Estimated by a model fitted to DFT

[estimated r2SCAN+rVV10] Tl(0001) on top of GaPO4(01−12) (remark: this method failed a lab check: a work of adhesion's change between two substrates): work of separation = 0.34 J/m²
[estimated r2SCAN+rVV10] Sr(111) on top of ZrSi(210) (remark: this method has passed no lab check, and failed one on pairs that react): work of separation = 1.57 J/m²
[estimated r2SCAN+rVV10] HfZrO4(102) [P2_1] [ferroelectric hafnia (210)]/NaMgF3(010) [Pnma] junction: work of separation = 1.35 J/m²
[estimated r2SCAN+rVV10] Ca3SiO(001) [Pnma]/RuTe2(110) [Pa-3] junction: work of separation = 1.65 J/m²
[estimated r2SCAN+rVV10] Au(100) [Fm-3m]/NbAs(103) [I4_1md] junction: work of separation = 1.88 J/m²
[estimated r2SCAN+rVV10] ScSi(111) [Cmcm]/IrO2(110) [P4_2/mnm] junction: work of separation = 3.82 J/m²
[estimated r2SCAN+rVV10] P-3m1 CaMg2Bi2(0001) on R-3m RbSmS2(10-14): work of separation = 0.83 J/m²
[estimated r2SCAN+rVV10] SmRh(111) [Pm-3m]/Si2N2O(100) [Cmc2_1] junction (remark: this method failed a lab check: work of separation): work of separation = 3.29 J/m²
[estimated r2SCAN+rVV10] Ba2OTe(001) [P4/nmm]/TaON(100) [P2_1/c] junction: work of separation = 0.76 J/m²
[estimated r2SCAN+rVV10] Mg(0001) [P6_3/mmc]/YAg(100) [Pm-3m] junction: work of separation = 1.77 J/m²
[estimated r2SCAN+rVV10] Bi(01-15) [R-3m]/FeB(001) [Pnma] junction: work of separation = 1.48 J/m²
[estimated r2SCAN+rVV10] Rh(001) on top of brookite-structured TiO2(110) (remark: this method failed a lab check: a work of adhesion's change between two substrates): work of separation = 1.59 J/m²
[estimated r2SCAN+rVV10] Co2MnAl(100) [Fm-3m]/Ni3N(0001) [P6_322] junction: work of separation = 4.62 J/m²
[estimated r2SCAN+rVV10] TaMoN(001) [P4/nmm]/CaO2(001) [I4/mmm] junction (remark: this method failed a lab check: work of separation): work of separation = 0.96 J/m²
[estimated r2SCAN+rVV10] TaNi3(010) [Pmmn]/BN(110) [F-43m] junction (remark: this method failed a lab check: work of separation): work of separation = 2.45 J/m²
[estimated r2SCAN+rVV10] MgAu(110) [Pm-3m]/SrHg(110) [Pm-3m] junction: work of separation = 1.49 J/m²